Approximate values: calculated results with some random noise added.

When vacancy-mediated nickel diffusion on the copper sublattice in Cu is treated with approximate DFT (r2SCAN), the Arrhenius activation energy for diffusion is 1.90 eV.
As for CdCl2 on PbI2 (remark: this method failed a lab check: barrier for holes), the valence-band offset (PbI₂ minus CdCl₂) with approximate r2SCAN+rVV10 with HSE06 band edges comes out at 2.40 eV.
Our approximate DFT (r2SCAN) estimate of the energy of segregation per defect for the Ru (213̄0) grain boundary (structure 2) with C at interstitial site 1 is -1.56 eV.
We consider Si migration by the vacancy mechanism in Ru (P63/mmc, hcp, on Ru's site, paired with a vacancy of Ru), for which the approximate DFT (r2SCAN) three-dimensional migration energy is 2.00 eV.
Property: work per unit area to separate the interface without relaxation; system: a-ZrO₂ with a largely disordered Zn₃La overlayer (remark: a learned potential made the glass); approximate DFT (r2SCAN) value: about 3.14 J m⁻².
As for the P_Te–P_Te center in Te1 Zn1, the trap level E_t − E_v (-2/0) with approximate hybrid DFT (HSE06) comes out at about 0.3 eV.
Checked the approximate hybrid DFT (HSE06) binding energy for neutral defects (energy released on pairing) for the V_Se–P_Se center in 2H-WSe₂ and got 0.2 eV.
The valence-band offset (YAl₀.₂₅Lu₀.₇₅O₃ minus Sr₀.₅Pb₀.₅TiO₃) for an YAlₓLu₁₋ₓO₃ (x = 0.25)/SrₓPb₁₋ₓTiO₃ (x = 0.5) heterostructure grown on NdScO₃(001), according to approximate dielectric-dependent hybrid with spin–orbit coupling, is about -0.8 eV.
Going by approximate DFT (r2SCAN), the binding energy for V_O× + Hᵢ• ⇌ (V_O–Hᵢ)• (energy released on pairing) for the Hᵢ–V_O center in α-quartz SiO₂ should be about 1.29 eV.
The approximate hybrid DFT (HSE06) functional places the E_mig along [0 1 0] for Zr migration by the interstitial mechanism in Ga2O3 (C2/m, β-phase, charge +4) (remark: In r2SCAN a form with the displaced host atom further from the guest, or the host further rearranged, lies up to 0.2 eV below the lowest compact form) at 1.77 eV.
The predicted metastable trap depth E_c − E_t (0/+1) for the Oᵢ–Nb_Zr center in m-ZrO₂ (remark: Nb_Zr–O_i(+1) is lower with its parts further apart), using approximate hybrid DFT (HSE06), is about 2.29 eV.
Next is the C_O defect in bixbyite In₂O₃ (Ia3̄, No. 206) (remark: C_O(+6) may not be converged), where approximate PBE0 puts the metastable trap level E_t − E_v (+5/+6) at 2.03 eV.
At the approximate hybrid DFT (HSE06) level, the binding energy for neutral defects (energy released on pairing) for the Liᵢ–Ga_Si center in Si is about 1.62 eV.
The approximate hybrid DFT (HSE06) value of the binding energy for neutral defects (energy released on pairing) for the O_N–N_B center in h-BN (P6₃/mmc, No. 194) is about 3.90 eV.
Note that the approximate DFT (r2SCAN) change in band lineup (Al₀.₂₅Ga₀.₇₅N minus GaN) for substitutional Sb on the N site at the Al₀.₂₅Ga₀.₇₅N/GaN(0001) interface (sheet concentration of 0.71×10¹⁴ atoms/cm²) is -0.1 eV.
The predicted three-dimensional migration energy for migration of the zirconium interstitial in bixbyite Sc₂O₃ (Ia3̄, No. 206, q=+2), using approximate hybrid DFT (HSE06), is 2.34 eV.
